Approximate values from a learned model for possibly hypothetical materials

Q: What does ML-DFT (r2SCAN) give for an orthorhombic Ga7NiLa(001) slab in Cmcm, No. 63?
A: The adsorption energy of H by r2SCAN is -0.15 eV.

Q: What does ML-DFT (r2SCAN) give for the (100) surface of PtPd2Ge3 in P21/c?
A: The adsorption energy of O by r2SCAN is 0.77 eV.

Q: What does an ML model of the study of adsorption in HSE06+D4 (starting from r2SCAN+rVV10's structures) give for a hexagonal GaCo2(10-10) slab in P-62m, No. 189?
A: The adsorption energy of S by HSE06+D4 is -1.95 eV.

Task: estimate the ML-RPBE result for a monoclinic Ti6C3N2(101) slab in C2/m, No. 12.
Answer: adsorption energy of H by RPBE -0.74 eV

Task: estimate the ML-DFT (r2SCAN) result for a monoclinic NiSc2Si(10-1) slab in P2_1/m, No. 11.
Answer: adsorption energy of H by r2SCAN -0.92 eV

Task: estimate the ML model of the study of adsorption in HSE06+D4 (starting from r2SCAN+rVV10's structures) result for an orthorhombic ordered MgSn0.5Si0.5P2(120) slab in Pmn2_1, No. 31.
Answer: adsorption energy of O by HSE06+D4 -0.18 eV

Task: estimate the ML-RPBE result for a rhombohedral PdRh3Sc4(0001) slab in R-3m, No. 166.
Answer: adsorption energy of CH3 by RPBE 0.48 eV

Q: What does ML-RPBE give for the (001) surface of Sn3O4 in C2/m?
A: The adsorption energy of N by RPBE is 2.29 eV.